Machine-learning estimates for known or invented materials (not simulated directly):

## Ti3ZrO8 (P4/mmm), (111) surface
ML-r2SCAN meta-GGA results
surface energy γ: 0.93 J/m²

## CH5N5O6PbS (010) (P-1, No. 2)
ML-r2SCAN meta-GGA results
surface energy γ: 0.18 J/m²

## LaY6Sc2 (10-11) (P-62m, No. 189)
ML-r2SCAN meta-GGA results
surface energy γ: 1.02 J/m²

## ScMnFe4 (110) (F-43m, No. 216)
ML-r2SCAN meta-GGA results
surface energy γ: 2.07 J/m²